Calculated results with some random noise added

Compound  Symmetry  Case  Method  Complex binding energy for total charge +2 [eV]
α-Al2O3  R-3c  Mg at a site normally held by Al immediately neighbouring the Cl_O substitutional defect  approximate HSE06  1.18